1. Cr₃RuGa₂ (#99): ML-r²SCAN bulk modulus 134 GPa
2. Ra3(AsO4)2 (R-3m): ML-r²SCAN mean electron mass 0.36 m_e